Estimates, from a fitted model

For rhombohedral rubidium dysprosium neodymium selenide RbDy0.25Nd0.75Se2 (R-3m): ML-estimated lattice constant a ≈ 0.4797 nm

At 300 K, tetragonal HfSSe [P4/nmm] has an ML-estimated lattice parameter a of 4.26 Å.